Predictions of a model fitted to DFT for possibly hypothetical materials (not calculations).

[ML-r²SCAN] Zr6PdPt (Pm-3): plasma frequency = 3.38 eV
[ML-r²SCAN] SrZr2N3 (P63mc), (11-20) surface: work function = 2.40 eV
[ML-r²SCAN with hybrid band edges] amorphous Tb0.9Y0.1O1.5 on SiGe (remark: a learned potential made the glass; this method failed a lab check; 4f levels left out): electron barrier = 1.85 eV
[ML-r²SCAN] film of crystalline PtTa on a-HfO2 (remark: a learned potential made the glass; this method failed a lab check): effective work function = 4.20 eV
[ML-r²SCAN] Cu alloyed with Se (T = 700 K): free energy of segregation to grain boundaries = -0.80 eV
[ML-r²SCAN+rVV10] cubic Cu(100) with a cubic BaF2(110) overlayer (remark: this method failed a lab check): work of separation = 0.61 J/m²
[ML-r²SCAN+rVV10] cubic BP(110) with a cubic Cu3TaSe4(110) overlayer (remark: this method failed a lab check): work of separation = 0.83 J/m²
[ML-r²SCAN] La8B8MoW7O48 (P312): mean electron mass = 9.2 m_e